Machine-learning estimates, not calculations

monoclinic HfO2 (space group P21/c), F_i-K_i pair; estimated HSE06; defect-pair binding energy for F_i(-1) + K_i(+1) → F_i–K_i(0) 0.68 eV